# Learned estimates of DFT results for real and hypothetical materials (not simulated directly)

ML-r2SCAN+D3 run on a-Ge–Si–Sb–S (31 at.% Ge, 23 at.% Si, 8 at.% Sb and 38 at.% S) (remark: a learned potential made the glass) finished: energy of formation per atom = -0.2 eV atom⁻¹
ML-r2SCAN run on amorphous Si67Al24Ni9 oxide (remark: a learned potential made the glass) finished: energy of formation per atom = -2.9 eV atom⁻¹
ML-r2SCAN run on amorphous Al48As38Mg10Y4 oxynitride with 20% N (remark: a learned potential made the glass) finished: energy of formation per atom = -2.3 eV atom⁻¹
ML-r2SCAN run on a-Si₀.₅₇Al₀.₃₁La₀.₁₂Ox (remark: a learned potential made the glass) finished: energy of formation per atom = -3.1 eV atom⁻¹
ML-r2SCAN run on a-Mg₀.₄₇Al₀.₄₆Ta₀.₀₇Ox (remark: a learned potential made the glass) finished: energy of formation per atom = -3.0 eV atom⁻¹
ML-r2SCAN run on a-Si-Ti-O-N (cation ratio Si:Ti = 63:37, N/(N+O) = 0.24) (remark: a learned potential made the glass) finished: energy of formation per atom = -2.4 eV atom⁻¹
ML-r2SCAN run on amorphous Sb79Sc21 oxide (remark: a learned potential made the glass) finished: energy of formation per atom = -2.1 eV atom⁻¹
ML-r2SCAN+D3 run on amorphous As10Ge10Si8Te72 (remark: a learned potential made the glass) finished: energy of formation per atom = 0.1 eV atom⁻¹
ML-r2SCAN run on amorphous Se82Sc18 oxynitride with 26% N (remark: a learned potential made the glass) finished: energy of formation per atom = -1.5 eV atom⁻¹
ML-r2SCAN run on a-Al₀.₆₁La₀.₁₉Y₀.₁Si₀.₁Ox (remark: a learned potential made the glass) finished: energy of formation per atom = -3.3 eV atom⁻¹
ML-r2SCAN run on a-Te-Al-Y-O-N (cation ratio Te:Al:Y = 75:18:7, N/(N+O) = 0.06) (remark: a learned potential made the glass) finished: energy of formation per atom = -1.8 eV atom⁻¹
ML-r2SCAN run on a-Al₀.₅₆Si₀.₂₁La₀.₁₈Ti₀.₀₅Ox (remark: a learned potential made the glass) finished: energy of formation per atom = -3.2 eV atom⁻¹